Estimated by a model fitted to DFT

ML-r²SCAN+rVV10 run on film of Ta₂Ni(101) (I4/mcm) on Rh₂P(111) (Fm-3m) finished: work per unit area to separate the interface into two free surfaces = 4.22 J m⁻²
ML-r²SCAN+rVV10 run on film of CuSbS₂(001) (Pnma) on Cu₂CdSnTe₄(001) (I-42m) finished: work per unit area to separate the interface into two free surfaces = 0.47 J m⁻²
ML-r²SCAN+rVV10 run on film of Zn(0001) (P6₃/mmc) on MoS₂(0001) (R3m) (remark: this method failed a lab check: work of separation) finished: work per unit area to separate the interface into two free surfaces = 0.41 J m⁻²
ML-r²SCAN+rVV10 run on film of SrSi₆N₈(100) (Imm2) on MgSb₂O₆(100) (P4₂/mnm) finished: work per unit area to separate the interface into two free surfaces = 3.36 J m⁻²
ML-r²SCAN+rVV10 run on film of ThRh₃(111) (Pm-3m) on Re(0001) (P6₃/mmc) finished: work per unit area to separate the interface into two free surfaces = 4.3 J m⁻²
ML-r²SCAN+rVV10 run on film of Cr(110) (Im-3m) on ScN(100) (Fm-3m) (remark: this method failed a lab check: work of separation) finished: work per unit area to separate the interface into two free surfaces = 2.13 J m⁻²
ML-r²SCAN+rVV10 run on C2/m CoGe(001) on P4/mbm Mo3B2(100) finished: work per unit area to separate the interface into two free surfaces = 4.71 J m⁻²
ML-r²SCAN+rVV10 run on film of V(110) on ZrO₂(111) (baddeleyite structure) (remark: this method failed a lab check: a work of adhesion's change between two substrates) finished: reversible work per unit area to separate the interface into two free surfaces = 2.5 J m⁻²
ML-r²SCAN+rVV10 run on film of NbGe₂(0001) (P6₂22) on Hf₃Si₂(100) (P4/mbm) finished: work per unit area to separate the interface into two free surfaces = 3.27 J m⁻²
ML-r²SCAN+rVV10 run on film of RhSi(110) (P2₁3) on Na₃Sb(0001) (P6₃/mmc) (remark: this method failed a lab check: work of separation) finished: work per unit area to separate the interface into two free surfaces = 0.97 J m⁻²
ML-r²SCAN+rVV10 run on film of TiAlN₂(001) (P4/mmm) [rock salt (100)] on AgInO₂(01-12) (R-3m) (remark: this method failed a lab check: work of separation) finished: work per unit area to separate the interface into two free surfaces = 1.94 J m⁻²
ML-r²SCAN+rVV10 run on film of BaNbO₃(100) (Pm-3m) on TaGe₂(10-10) (P6₂22) finished: work per unit area to separate the interface into two free surfaces = 2.04 J m⁻²
ML-r²SCAN+rVV10 run on film of Nb₂GaC(0001) (P6₃/mmc) on RbNdS₂(10-14) (R-3m) (remark: this method failed a lab check: work of separation) finished: work per unit area to separate the interface into two free surfaces = 1.39 J m⁻²
ML-r²SCAN+rVV10 run on I41/a BaWO4(001) on I4/mmm Sr3Ti2O7(001) finished: work per unit area to separate the interface into two free surfaces = 0.84 J m⁻²
ML-r²SCAN+rVV10 run on P41212 TeO2(110) on R-3m RbNdSe2(0001) finished: work per unit area to separate the interface into two free surfaces = 0.8 J m⁻²
ML-r²SCAN+rVV10 run on film of Ru(10-10) (P6₃/mmc) on La(0001) (P6₃/mmc) finished: work per unit area to separate the interface into two free surfaces = 4 J m⁻²
ML-r²SCAN+rVV10 run on film of CuSe₂(001) (Pnnm) on Cr(110) (Im-3m) finished: work per unit area to separate the interface into two free surfaces = 3.11 J m⁻²
ML-r²SCAN+rVV10 run on film of V₃B₂(110) (P4/mbm) on Ge₃N₄(10-10) (P31c) (remark: this method failed a lab check: work of separation) finished: work per unit area to separate the interface into two free surfaces = 5.07 J m⁻²
ML-r²SCAN+rVV10 run on film of Cu₃Al(021) (Pmmn) on Sr₂PdO₃(001) (Immm) (remark: this method failed a lab check: work of separation) finished: work per unit area to separate the interface into two free surfaces = 1.55 J m⁻²
ML-r²SCAN+rVV10 run on film of ScNiBi(110) (F-43m) on Zn₂SnO₄(100) (Imma) [spinel (110)] finished: work per unit area to separate the interface into two free surfaces = 2.17 J m⁻²
ML-r²SCAN+rVV10 run on film of VRh₃(100) (Pm-3m) on Ti₃AlC₂(0001) (P6₃/mmc) finished: work per unit area to separate the interface into two free surfaces = 5.52 J m⁻²
ML-r²SCAN+rVV10 run on Cmcm Hf3AlN(001) on Pnma PbCl2(100) (remark: this method failed a lab check: work of separation) finished: work per unit area to separate the interface into two free surfaces = 1.56 J m⁻²
ML-r²SCAN+rVV10 run on film of TiO₂(101) (P4₂/mnm) on NdGaO₃(110) (Pnma) finished: work per unit area to separate the interface into two free surfaces = 1.89 J m⁻²
ML-r²SCAN+rVV10 run on film of ZrS(001) (P4/nmm) on SiTe₂(10-10) (P-3m1) finished: work per unit area to separate the interface into two free surfaces = 0.64 J m⁻²
ML-r²SCAN+rVV10 run on film of Pb(111) on YAlO₃(010) (orthorhombic perovskite structure) (remark: this method failed a lab check: a work of adhesion's change between two substrates) finished: reversible work per unit area to separate the interface into two free surfaces = 1.13 J m⁻²
ML-r²SCAN+rVV10 run on film of Pb(100) (Fm-3m) on RbHoS₂(0001) (R-3m) (remark: this method failed a lab check: work of separation) finished: work per unit area to separate the interface into two free surfaces = 0.22 J m⁻²
ML-r²SCAN+rVV10 run on film of YSi₂(11-20) (P6/mmm) on Bi₂O₂S(021) (Pnnm) (remark: this method failed a lab check: work of separation) finished: work per unit area to separate the interface into two free surfaces = 1.02 J m⁻²
ML-r²SCAN+rVV10 run on film of As₂Te₃(100) (C2/m) on CaSe(100) (Fm-3m) finished: work per unit area to separate the interface into two free surfaces = 0.27 J m⁻²
ML-r²SCAN+rVV10 run on Pm-3n Cr3Si(100) on Pm-3m MgPd(110) finished: work per unit area to separate the interface into two free surfaces = 3.01 J m⁻²
ML-r²SCAN+rVV10 run on film of ZrIr₃(111) (Pm-3m) on Pt₂Ge(11-21) (P-62m) finished: work per unit area to separate the interface into two free surfaces = 4 J m⁻²
ML-r²SCAN+rVV10 run on film of MnPt(110) (P4/mmm) on Cu₃Au(110) (Pm-3m) finished: work per unit area to separate the interface into two free surfaces = 3.09 J m⁻²
ML-r²SCAN+rVV10 run on film of Nb(110) (Im-3m) on InP(100) (F-43m) (remark: this method failed a lab check: work of separation) finished: work per unit area to separate the interface into two free surfaces = 3.15 J m⁻²